# Neural-network predictions (not first-principles results)

With ML-r2SCAN, we obtain for TmTa5B12 (Pmmm) a heat of formation of -0.77 eV/atom. Calculations on monoclinic TlIn2Fe4PtS2O17 (C2/m) (300 K) with ML-r2SCAN yield a κ_L (isotopically pure) of 2.15 W/(m·K). With ML-r2SCAN, we obtain for a-SiO2/(Ga,B)O_x/a-HfO2 (Ga:B = 75:25 in the interlayer) (remark: a learned potential made the glass; this method failed a lab check; the HfO2 is largely crystalline) a shift in threshold voltage of 0.097 V. With ML-r2SCAN, we obtain for tetragonal La2Pd2Ge (P4/mbm) a plasma frequency of 3.39 eV. Calculations on monoclinic LiNp2ZnO4 (C2/m) with ML-r2SCAN+U yield a bulk modulus B_0 of 102 GPa. With ML-HSE06 + spin-orbit coupling, we obtain for Si1−xGex (x = 0.28125)/Ge1−xSnx (x = 0.125) on Si0.5Ge0.5(001) (remark: this method failed a lab check) a hole barrier from Si0.71875Ge0.28125 into Ge0.875Sn0.125 of -0.92 eV. Calculations on Ti2NbRh2Au2 (I4/mmm) with ML-r2SCAN yield a plasma frequency of 3.65 eV. With ML-r2SCAN, we obtain for orthorhombic Hf2Mg15ZrSc2Fe4 (Cmmm) a plasma frequency of 2.73 eV. With ML-r2SCAN, we obtain for LaAuZn2Al (Imm2) a plasma frequency of 5.20 eV. With ML-HSE06 + spin-orbit coupling, we obtain for In0.625Ga0.375As0.4375P0.5625/In0.375Al0.625As0.75P0.25 on GaAs(001) (remark: this method failed a lab check) a hole barrier from In0.625Ga0.375As0.4375P0.5625 into In0.375Al0.625As0.75P0.25 of 0.20 eV. Calculations on Co as a dilute alloying solute in hexagonal C (P63/mmc) with ML-r2SCAN+rVV10 yield a solution energy referenced to the solute's elemental chemical potential of 5.32 eV. With ML-r2SCAN+rVV10, we obtain for double-layer PdAsS (remark: this method failed a lab check) a separation work of 0.458 J m-2. With ML-r2SCAN, we obtain for monoclinic B2Te (P2/m) (remark: without LO-TO splitting) a maximum zone-center phonon frequency (no LO-TO splitting) of 1083 cm⁻¹. With ML-r2SCAN+rVV10, we obtain for the (3-1-21) surface plane of rhombohedral Ta7Te12 (R-3) a work function φ of 4.68 eV. With ML-r2SCAN, we obtain for Na3BiSc2O6 (C2/m) a bulk modulus B_0 of 103 GPa. Calculations on the (111) surface plane of orthorhombic Nb4GaC2 (Cmcm) with ML-r2SCAN yield a surface formation energy of 2.42 J m-2. Calculations on GaSb(110) on a TlSbTe2(10-14) substrate with ML-r2SCAN+rVV10 with HSE06 band edges yield a hole barrier from GaSb into TlSbTe2 of 0.14 eV. Calculations on the (010) surface plane of triclinic Tl4La2BiSbF16 (P1) with ML-r2SCAN yield a surface formation energy of 0.27 J m-2. Calculations on the (110) surface plane of triclinic ordered In0.25Ga1.75O3 (P-1) (from the bulk band edges) with ML-r2SCAN yield an ionisation energy of 7.16 eV. Calculations on the (111) surface plane of tetragonal Ti10Nb3Ni37Sb14 (P4/mmm) with ML-r2SCAN yield an adsorption energy E_ads of H at the r2SCAN level of -0.85 eV. Calculations on the (0001) surface plane of rhombohedral V8N5 (R-3m) with ML-r2SCAN yield a surface formation energy of 2.75 J m-2. With ML-r2SCAN+rVV10 with HSE06 band edges, we obtain for single-layer SnSe supported on Nb2CS2 (remark: this method failed a lab check) an electron injection barrier of 1.57 eV. Calculations on triclinic Bi11Co2O20 (P1) with ML-r2SCAN+U yield an effective mass of holes of 6.5 m_e. Calculations on monoclinic ordered GdTa0.125Nb0.875O4 (C2) with ML-r2SCAN yield a bulk modulus B_0 of 146 GPa.